GaInYLa (F-43m, #216) / ML-r2SCAN / plasma frequency 3.81 eV
In₄Cu₂Sc₅ (Pbam, #55), neutral scandium vacancy, at the Sc-rich extreme / ML-r2SCAN / formation energy 1.59 eV
ZrMo₂O₈ (C2/m, #12) / ML-r2SCAN+U+rVV10 / electron effective mass 1.00 electron masses
Pm-3m ZrIr3(100) on P21/c La2SiO5(010) / ML-r2SCAN+rVV10 with HSE06 band edges (remark: this method failed a lab check) / electron barrier 2.49 eV